Machine-learning estimates, not calculations

crystal  symmetry  case  theory  result
4H-SiC  P63mc  Bi on Si's site next to interstitial K  ML-estimated DFT-HSE06  association energy (neutral pair from neutral constituents, positive if bound) 1.64 eV
wurtzite GaN  P63mc  Ga on N's site next to Li on Ga's site  ML-DFT-HSE06  association energy (neutral pair from neutral constituents, positive if bound) 5.05 eV
cubic scandium(III) oxide  -  nearest-neighbor Hf_Sc–H_i pair  estimated DFT-HSE06  association energy (Hf_Sc¹⁻ + H_i¹⁻ -> (Hf_Sc–H_i)²⁻, positive if bound) -0.01 eV
θ-aluminium oxide  C2/m, #12  nearest-neighbor Be_Al–F_O pair  ML-predicted DFT-HSE06  association energy (Be_Al⁰ + F_O¹⁺ -> (Be_Al–F_O)¹⁺, positive if bound) 0.42 eV